Estimates, from a fitted model

Columns: ML-estimated Debye temperature [kelvins]; ML-estimated ΔH_f [eV/atom]
SrCu2SnSe4 220 -0.8
Co0.65Rh0.35 430 -0.01
Ba2SeO 190 -2.6
In1.03Pd0.97 230 -0.64
Fe0.56Ba0.44As2 280 -0.53
Ru2Rh2O7 (Fd-3m, no. 227) 480 -1.0
Cs0.567Ta0.243CoSb 200 -0.28
Ti1.73Co6.27B2 540 -0.42
Co4Ga6O13 540 -1.9
VFePdSi (Fm-3m, no. 225) 330 -0.39
Tb3Pt4Si6 330 -1.0
Cu0.9Zn0.1O2 (Pa-3, no. 205) 410 -0.40
Ce0.98Al0.02 (P6_3/mmc, no. 194) 140 -0.08
Ta0.93Zr0.07 260 -0.03
In7BSb8 (F-43m) 210 -0.06
SbIrPd3Se6O22 240 -0.9
TaB2Rh2 330 -0.59
Y2AsGa8 300 -0.52
Ta0.98Cu0.03Sb0.02S2 240 -1.2
Tb1.2Ce0.8Zn5Sn 280 -0.50
SmIr3 (R-3m, no. 166) 190 -0.55
HoB2Ru2 350 -0.57
SnBMo 410 -0.23
PdZn2 290 -0.45
SrIr4Ge12 (Im-3) 230 -0.33
LaCu0.9506Ag0.0194Sb2 230 -0.8
SFe13 420 -0.06
Zr2In4Pt3 240 -0.8
Sc6Ir7Sn16 260 -0.64
AlCo3Ru4O12 500 -1.4
CuHg 160 0.00
Na6Mg3Si2Ti3Sn4 280 -0.32